crystal & method & remark & W$_{sep}$ [J m-2] \\
\hline
VN(100) deposited on Bi$_2$Te$_2$Se(0001) & ML-r2SCAN+rVV10 & this method failed a lab check & 0.51 \\
ScAuSn(100) deposited on TbAsO$_4$(100) & ML-r2SCAN+rVV10 & this method failed a lab check & 1.09 \\
Na(100) deposited on RbErO$_2$(0001) & ML-r2SCAN+rVV10 & this method failed a lab check & 0.12 \\
ZrH$_2$(101) deposited on GeSe(001) & ML-r2SCAN+rVV10 & this method failed a lab check & 1.05 \\